Machine-learning estimates, not calculations

{"formula": "crystalline InGaZnO4, with Ga and Zn ordered in rows", "case": "nearest-neighbor pair of a Sn atom occupying a Ga site and Sb replacing a Zn atom", "xc": "ML-estimated HSE06", "binding energy (positive if they attract) (Sb_Zn(+1) + Sn_Ga(+1) → Sb_Zn–Sn_Ga(+2)) [eV]": -0.3}
{"formula": "cuprite Cu2O", "case": "nearest-neighbour pair of Sn substituting for Cu and the N_O substitutional defect", "xc": "surrogate HSE06", "binding energy (positive if they attract) (N_O(-1) + Sn_Cu(+1) → N_O–Sn_Cu(0)) [eV]": 1.07}
{"formula": "cubic InP", "sg": "F-43m", "case": "Ga on the In site paired with a Sn atom occupying an In site", "xc": "estimated HSE06", "binding energy (positive if they attract) (between neutral defects) [eV]": 0}
{"formula": "zinc-blende GaAs", "case": "substitutional Si on the Ga site in the first coordination shell of one Sb atom in place of a host Ga atom", "xc": "ML-predicted HSE06", "Fermi-level-dependent binding energy at mid-gap [eV]": -0.56}
{"formula": "diamond-cubic Ge", "sg": "Fd-3m", "case": "Al_Ge substitutional defect directly beside a single Ge interstitial", "xc": "ML-HSE06", "binding energy evaluated at the valence band's top [eV]": 1.28}
{"formula": "Si-I", "case": "Nb on Si's site next to interstitial Fe", "xc": "ML-predicted HSE06", "complex binding energy with E_F at mid-gap [eV]": 0.22}
{"formula": "HfO2", "sg": "Pca21", "case": "W at a site normally held by Hf next to Nb on the Hf sublattice", "xc": "ML-HSE06", "energy lowering upon pairing, Nb_Hf(+1) + W_Hf(+1) → Nb_Hf–W_Hf(+2) [eV]": 0.07}
{"formula": "β-Si3N4", "sg": "P63/m", "case": "substitutional Zn on the Si site and O at an interstitial site side by side", "xc": "ML-HSE06", "E_B (neutral) [eV]": 0.91}
{"formula": "monoclinic ZrO2", "sg": "P21/c", "case": "lutetium replacing a zirconium atom paired with selenium at an oxygen site", "xc": "ML-HSE06", "complex binding energy, Lu_Zr(-1) + Se_O(+4) → Lu_Zr–Se_O(+3) [eV]": 1.13}
{"formula": "diamond", "case": "extra F atom between lattice sites and substitutional As on the C site on neighbouring sites", "xc": "estimated HSE06", "pair binding energy for a Fermi level at mid-gap [eV]": 0.89}
{"formula": "wurtzite GaN", "sg": "P63mc", "case": "La_Ga-Cl_i complex", "xc": "ML-estimated HSE06", "binding energy (positive if they attract) (La_Ga(0) + Cl_i(-1) → La_Ga–Cl_i(-1)) [eV]": 0.56}
{"formula": "hafnon, HfSiO4", "case": "Al_Si substitutional defect adjacent to the C_Si substitutional defect", "xc": "surrogate HSE06", "equilibrium binding energy at the valence band's top [eV]": 0.31}
{"formula": "alpha-quartz GeO2", "sg": "P3121", "case": "complex of an As atom occupying a Ge site and C at an O site", "xc": "ML-HSE06", "energy released by the reaction As_Ge(+1) + C_O(+2) → As_Ge–C_O(+3) [eV]": -0.52}
{"formula": "zinc-blende ZnSe", "sg": "F-43m", "case": "Te on the Se sublattice in the first coordination shell of Ta at a site normally held by Zn", "xc": "surrogate HSE06", "binding energy in the neutral charge state [eV]": 0.29}
{"formula": "monoclinic Ga2O3", "case": "Lu-on-Ga substitution next to one Li atom in an interstitial position", "xc": "ML-predicted HSE06", "binding energy for all-neutral constituents [eV]": 0.06}
{"formula": "wurtzite AlN", "case": "As_N-H_i pair", "xc": "ML-estimated HSE06", "binding energy at E_F = mid-gap [eV]": 0.55}
{"formula": "fluorite CaF2", "case": "P_Ca-Cu_i pair", "xc": "ML-estimated HSE06", "Fermi-level-dependent binding energy at mid-gap [eV]": 0.77}
{"formula": "HfZrO4", "sg": "Pc", "case": "Na on the Hf sublattice with Ba occupying one Zr site as its nearest neighbour, an ordered alloy", "xc": "ML-estimated HSE06", "fixed-charge binding energy for Ba_Zr(-2) + Na_Hf(-1) → Ba_Zr–Na_Hf(-3) [eV]": 0.96}
{"formula": "SiGe, ordered as zinc blende (the real alloy is random)", "case": "As_Si-Si_i pair", "xc": "estimated HSE06", "stabilization energy of the pair in As_Si(+1) + Si_i(+2) → As_Si–Si_i(+3) [eV]": -0.68}
{"formula": "bulk hexagonal BN", "case": "Ag-on-B substitution and the B_N substitutional defect side by side", "xc": "ML-estimated HSE06", "fixed-charge binding energy (q = -3) [eV]": -0.49}
{"formula": "In0.5Ga0.5As, with In and Ga in alternate (001) planes (the real alloy is mostly random)", "case": "1NN complex of one K atom in place of a host In atom with the Be_In substitutional defect", "xc": "ML-HSE06", "energy lowering upon pairing, Be_In(-1) + K_In(0) + h⁺ → Be_In–K_In(0) [eV]": 0.62}
{"formula": "zinc-blende CdTe", "case": "nearest-neighbour pair of the Cu_Cd substitutional defect and Sn substituting for Cd", "xc": "ML-estimated HSE06", "binding energy of the +1 complex [eV]": 0.63}
{"formula": "rutile TiO2", "case": "Mg substituting for Ti paired with Si replacing a Ti atom", "xc": "ML-predicted HSE06", "pair binding energy (Mg_Ti(0) + Si_Ti(0) → Mg_Ti–Si_Ti(0)) [eV]": 0.43}
{"formula": "orthorhombic Si2N2O", "case": "beryllium atom occupying a silicon site next to a vacant silicon site", "xc": "surrogate HSE06", "association energy for Be_Si(-2) + v_Si(-4) → Be_Si–v_Si(-6) [eV]": -2.87}
{"formula": "ceria (CeO2)", "sg": "Fm-3m", "case": "Al_Ce-Cl_O pair", "xc": "ML-HSE06", "binding energy of the neutral pair [eV]": 3.95}
{"formula": "MgO", "sg": "Fm-3m", "case": "complex of the Ge-on-Mg substitution and a single Co interstitial at nearest-neighbour separation", "xc": "ML-predicted HSE06", "pair binding energy at total charge +3 [eV]": -0.63}
{"formula": "bixbyite In2O3", "case": "Ca in place of one In atom paired with a P atom occupying an O site", "xc": "ML-HSE06", "stabilization energy of the pair in Ca_In(-1) + P_O(+1) → Ca_In–P_O(0) [eV]": 0.64}
{"formula": "4H-SiC", "case": "As_Si-S_C pair", "xc": "ML-predicted HSE06", "binding energy associated with As_Si(+1) + S_C(+1) → As_Si–S_C(+2) [eV]": -0.21}
{"formula": "alpha-quartz SiO2", "case": "Ga_Si-Nb_Si pair", "xc": "surrogate HSE06", "association energy for Ga_Si(-1) + Nb_Si(+1) → Ga_Si–Nb_Si(0) [eV]": 1.2}
{"formula": "alpha-Al2O3", "sg": "R-3c", "case": "extra, interstitial Cr atom beside Ga substituting for Al", "xc": "ML-predicted HSE06", "pair binding energy for a Fermi level at the valence band's top [eV]": -0.06}
{"formula": "rutile SnO2", "sg": "P42/mnm", "case": "pair made of vanadium in an interstitial position and vanadium in an interstitial position", "xc": "surrogate HSE", "binding energy for vanadium_i⁺¹ + vanadium_i⁺² → (vanadium_i-vanadium_i)⁺³ (energy cost of separating the pair) [eV]": 0.26}
{"formula": "wurtzite ZnO", "case": "nearest-neighbor pair of a F interstitial and a Cu atom occupying a Zn site", "xc": "surrogate HSE06", "fixed-charge binding energy for Cu_Zn(0) + F_i(+1) → Cu_Zn–F_i(+1) [eV]": 0.39}